Machine-learning estimates, not calculations

cubic CdTe(100) grown on cubic Na2Se(110) was studied in ML-estimated r²SCAN+rVV10, where its work of separation W_sep equals 0.5 J/m².

orthorhombic BiInO3(100) grown on cubic InP(110) was studied in ML-estimated r²SCAN+rVV10, where its work of separation W_sep equals 1.3 J/m².

Within ML-estimated r²SCAN+rVV10, cubic Ag(110) grown on cubic ScPd3(100) is found to have a work of separation W_sep of 2.8 J/m².

cubic ScPt(110) grown on tetragonal Ca2ZnN2(110) was studied in ML-estimated r²SCAN+rVV10 (remark: this method failed a lab check: work of separation), where its work of separation W_sep equals 2.1 J/m².

I4/mmm MoSi2(001) on I4/mcm CuAl2(110) was studied in ML-estimated r²SCAN+rVV10, where its work of separation W_sep equals 2.3 J/m².

cubic PtAl(110) grown on orthorhombic FeB(110) was studied in ML-estimated r²SCAN+rVV10, where its work of separation W_sep equals 2.7 J/m².

orthorhombic Cr3C(011) grown on tetragonal TiGa3(001) was studied in ML-estimated r²SCAN+rVV10, where its work of separation W_sep equals 4.4 J/m².

Within ML-estimated r²SCAN+rVV10, P213 CoSi(110) on R-3m RbTmO2(0001) (remark: this method failed a lab check: work of separation) is found to have a work of separation W_sep of 0.5 J/m².

Within ML-estimated r²SCAN+rVV10, cubic Nb3Al2C(100) grown on cubic Gd2Ti2O7(100) (remark: this method failed a lab check: work of separation) is found to have a work of separation W_sep of 2.1 J/m².

rhombohedral MoB2(10-11) grown on TiSi2(010) [Cmcm] was studied in ML-estimated r²SCAN+rVV10, where its work of separation W_sep equals 4 J/m².

Within ML-estimated r²SCAN+rVV10, tetragonal Cu2CdSiTe4(001) grown on cubic CaSe(100) is found to have a work of separation W_sep of 0.6 J/m².

Within ML-estimated r²SCAN+rVV10, cubic PdGa(100) grown on cubic K2PtCl6(100) (remark: this method failed a lab check: work of separation) is found to have a work of separation W_sep of 0.5 J/m².

Within ML-estimated r²SCAN+rVV10, cubic PdCu3(100) grown on hexagonal Mg(10-11) is found to have a work of separation W_sep of 2.8 J/m².

tetragonal TiSb2(101) grown on tetragonal KN3(100) was studied in ML-estimated r²SCAN+rVV10 (remark: this method failed a lab check: work of separation), where its work of separation W_sep equals 0.5 J/m².

tetragonal FePt(001) grown on cubic OsSi(100) was studied in ML-estimated r²SCAN+rVV10 (remark: this method failed a lab check: work of separation), where its work of separation W_sep equals 4.3 J/m².

Within ML-estimated r²SCAN+rVV10, monoclinic Hf2Te(100) grown on tetragonal BaMoO4(101) (remark: this method failed a lab check: work of separation) is found to have a work of separation W_sep of 1.1 J/m².